# Learned estimates of DFT results for known or invented materials (not simulated directly)

Task: estimate the ML-r2SCAN+rVV10 result for amorphous InTeSe (atomic ratio In:Te:Se = 6:56:38) (remark: a learned potential made the glass).
Answer: dens. 5.4 g/cm³

Task: estimate the ML-r2SCAN with hybrid band edges result for amorphous ScO0.91N0.39 in contact with Ge (remark: a learned potential made the glass; this method failed a lab check).
Answer: conduction-band edge of Sc1O0.91N0.39 above that of Ge 1.9 eV

Task: estimate the ML-r2SCAN+rVV10 result for amorphous Ga24Ge10Se66 (remark: a learned potential made the glass).
Answer: E 25 GPa

Task: estimate the ML-r2SCAN+rVV10 result for an Ir(111)/wolframite-type InTaO4(010) stack (remark: this method failed a lab check).
Answer: separation work 1.5 J/m²

Task: estimate the ML-r2SCAN+rVV10 result for a CoAl(110)/Si-terminated W5Si3-type W5Si3(110) stack (remark: this method failed a lab check).
Answer: separation work 3.5 J/m²

Q: What does ML-r2SCAN+rVV10 with HSE06 band edges give for a RuAl(110)/fluorite-type CaF2(111) stack?
A: The n-type Schottky barrier is 3.6 eV.

Task: estimate the ML-r2SCAN+rVV10 result for RbKTl2Te4 [I422].
Answer: average electron effective mass 0.3 mₑ

Task: estimate the ML-r2SCAN result for CuGa2O(MoO3)3 [Pmna].
Answer: hole effective mass 5 mₑ

Task: estimate the ML-r2SCAN+rVV10 with HSE06 band edges result for an AuBr(001) [P4_2/ncm]/Ge4As2Te7(0001) [R-3m] stack.
Answer: valence-band edge of AuBr above that of Ge4As2Te7 -1.3 eV

Task: estimate the ML-HSE06 result for amorphous Si–Ti–Y–O (27.3 at.% Si, 4.4 at.% Ti, 2 at.% Y and 66.3 at.% O) (remark: a learned potential made the glass).
Answer: predicted band gap including tail states 5.0 eV

Task: estimate the ML-r2SCAN result for the Ta/InAlP2(001) interface.
Answer: interfacial energy per unit area (γ_int) -0.2 J/m²

Q: What does ML-r2SCAN give for Ca2NH [R-3m] (remark: without LO-TO splitting)?
A: The ω_max(Γ) is 759 1/cm.

Q: What does ML-r2SCAN give for a (001)-oriented Zr2NbSe4 surface [C2/m]?
A: The surface energy per unit area is 0.5 J/m².

Task: estimate the ML-r2SCAN result for Fe9GeBiTe3Se3 [Cmm2].
Answer: ΔH_f -0.1 eV/atom

Q: What does ML-r2SCAN give for Mn2NbGa [P4/mmm]?
A: The Drude plasma frequency is 4.3 eV.

Task: estimate the ML-r2SCAN+rVV10 result for amorphous Ta–Al–Hf–O (13.6 at.% Ta, 12.3 at.% Al, 7.3 at.% Hf and 66.9 at.% O) (remark: a learned potential made the glass).
Answer: E 120 GPa

Task: estimate the ML-r2SCAN with HSE06 band edges result for the W2B/GaN(000-1) interface (remark: this method failed a lab check).
Answer: n-type Schottky barrier 0.4 eV

Task: estimate the ML-r2SCAN+rVV10 result for amorphous Si–Ga–Al–O–N (24.6 at.% Si, 11.7 at.% Ga, 1.5 at.% Al, 48.5 at.% O and 13.7 at.% N) (remark: a learned potential made the glass).
Answer: dens. 3.2 g/cm³

Q: What does ML-r2SCAN give for Mg3Pd2In2 [Pmc2_1]?
A: The rigidity modulus is 28 GPa.

Task: estimate the ML-r2SCAN result for Ti3Sb on amorphous HfO2 (remark: a learned potential made the glass; this method failed a lab check).
Answer: Φ_m,eff 3.5 eV

Task: estimate the ML-r2SCAN+rVV10 result for Fm-3m ScSe(100) on I4/mmm BaO2(110), fit 3 (remark: this method failed a lab check).
Answer: ideal work of separation (W_sep) 2.3 J/m²

Task: estimate the ML-r2SCAN on a learned potential's paths result for V_Sn migration in NiRhSn2 [Pnnm] (path: the easiest).
Answer: activation barrier for hopping 1.2 eV

Task: estimate the ML model of a learned potential result for amorphous Si–Ta–Mg–O–N (32 at.% Si, 3.3 at.% Ta, 1.9 at.% Mg, 40.2 at.% O and 22.6 at.% N).
Answer: dens. 3.2 g/cm³

Q: What does ML-r2SCAN with HSE06 band edges give for a Se-on-Ga antisite in ZnGa2Se3S [P1] (remark: further charges may be stable)?
A: The (−/0) acceptor level above the valence band is 1.4 eV.

Q: What does ML-r2SCAN give for a (010)-oriented AgHgPS4 surface [Pna2_1] (from the bulk band edges)?
A: The IP is 6.2 eV.

Q: What does an ML model of a dielectric-dependent hybrid + spin-orbit coupling give for the NaSbO3/SrSnO3 interface, pseudomorphic on PbSnO3(001) (remark: this method failed a lab check)?
A: The valence-band edge of NaSbO3 above that of SrSnO3 is 0.2 eV.

Task: estimate the ML-HSE06 result for amorphous GeAsSe (atomic ratio Ge:As:Se = 37:15:48) (remark: a learned potential made the glass).
Answer: predicted bandgap without tail states 1.9 eV

Q: What does ML-r2SCAN give for a (01-1)-oriented C17H12BrNO surface [P-1]?
A: The IP is 5.3 eV.

Q: What does ML-PBEsol give for Ti5Fe2Sb [C2/m]?
A: The predicted band-gap energy is 0.0 eV.

Task: estimate the ML-HSE06 result for Cd2Si7O16 [P-4b2].
Answer: ΔH_f -2.6 eV/atom

Q: What does ML-HSE06 + spin-orbit coupling give for the In0.4375Ga0.5625As/GaAs0.5625Sb0.4375 interface, pseudomorphic on ZnSe(110) (remark: this method failed a lab check)?
A: The valence-band edge of In0.4375Ga0.5625As above that of GaAs0.5625Sb0.4375 is -0.4 eV.

Q: What does ML-r2SCAN give for Ca at infinite dilution in Ti [P6_3/mmc]?
A: The E_sol relative to the pure solute element is 2.2 eV.